## a-Se0.67As0.13Te0.12S0.08
ML-r²SCAN+rVV10 results
remark: a learned potential made the glass
mean coordination: 2.1

## a-Se0.92Ge0.04Sb0.04
ML-r²SCAN+rVV10 results
remark: a learned potential made the glass
mean coordination: 2.1

## a-Te0.49Ge0.29Si0.22
ML-r²SCAN+rVV10 results
remark: a learned potential made the glass
mean coordination: 3.0

## Ni0.55Si0.3In0.15 metallic glass
ML-r2SCAN results
remark: a learned potential made the glass
mean coordination: 11.2

## a-Ge0.4As0.33Se0.23Te0.04
ML-r²SCAN+rVV10 results
remark: a learned potential made the glass
mean coordination: 3.1

## a-Ge0.43Se0.38Ga0.19
ML-r²SCAN+rVV10 results
remark: a learned potential made the glass
mean coordination: 3.4

## a-Se0.69Sb0.26Hf0.05
ML-r²SCAN+rVV10 results
remark: a learned potential made the glass
mean coordination: 2.7

## a-Te0.73In0.14Se0.08Ge0.05
ML-r²SCAN+rVV10 results
remark: a learned potential made the glass
mean coordination: 2.8

## a-S0.46Te0.43Ga0.07Zr0.04
ML-r²SCAN+rVV10 results
remark: a learned potential made the glass
mean coordination: 2.5

## a-Zr0.61Mo0.2N0.11Si0.08 (2.620 g/cm3)
ML-r²SCAN+rVV10 results
remark: a learned potential made the glass; the potential biases the coordination
mean coordination: 8.8

## amorphous Co64S25Cu11
ML-r2SCAN results
remark: a learned potential made the glass
mean coordination: 10.7

## amorphous Nb70H30 at 2.359 g/cm³
ML-r²SCAN+rVV10 results
remark: a learned potential made the glass; the potential biases the coordination
mean coordination: 8.4

## Rh0.77B0.13C0.1 metallic glass
ML-r2SCAN results
remark: a learned potential made the glass
mean coordination: 10.9

## amorphous B52Zr23N25 at 2.154 g/cm³
ML-r²SCAN+rVV10 results
remark: a learned potential made the glass; the potential biases the coordination
mean coordination: 4.9

## a-Se0.43Ge0.39In0.18
ML-r²SCAN+rVV10 results
remark: a learned potential made the glass
mean coordination: 3.4

## a-Se0.51Te0.25Sb0.18Nb0.06
ML-r²SCAN+rVV10 results
remark: a learned potential made the glass
mean coordination: 2.6